These calculated values have been blurred a little, so none is exact

compound  symmetry  case  functional  remark  result
polar orthorhombic hafnium oxide  Pca2₁  F–vacancy complex (FO–VHf)  approximate HSE06  F_O–v_Hf can rearrange into a lower defect  (-/3-) level relative to the valence band maximum 1.78 eV
sinoite (disilicon dinitride oxide)  -  O–vacancy complex (ON–VN)  approximate HSE06  O_N–v_N(-4) may not be converged; at or just beyond a band edge in HSE06  (2-/4-) level relative to the valence band maximum 6.89 eV
zinc-blende gallium arsenide  -  C–vacancy complex (CAs–VAs)  approximate HSE06  -  (2+/0) level relative to the valence band maximum 0.22 eV
HZO (HfZrO₄)  Pc  Mg–Sc complex (MgHf–ScHf), ordered arrangement of the alloy atoms  approximate HSE06  -  (-/3-) level relative to the valence band maximum 1.72 eV
α-quartz SiO2  P3221  Sn on Si's site next to interstitial F  approximate HSE06  Sn_Si–F_i(+1) can rearrange into a lower defect; Sn_Si–F_i can rearrange into a lower defect; the host may rearrange around Sn_Si–F_i(+1)  (+/0) level relative to the valence band maximum 0.74 eV
α-Al2O3  R-3c  Ca on Al's site next to Ge on Al's site  approximate HSE06  -  (2+/+) level relative to the valence band maximum 0.78 eV
diamond (carbon)  -  S–Si complex (SC–SiC)  approximate HSE06  -  (+/0) level relative to the valence band maximum 3.06 eV